(SiO2)0.642(HfO2)0.305(Na2O)0.053 glass by ML-r2SCAN with HSE06's shift (remark: a learned potential made the glass; this method failed a lab check) → predicted optical band gap Eg from the Tauc plot 6.26 eV
(Ta2O5)0.562(PbO)0.438 glass by ML-r2SCAN with HSE06's shift (remark: a learned potential made the glass; this method failed a lab check) → predicted optical band gap Eg from the Tauc plot 4.27 eV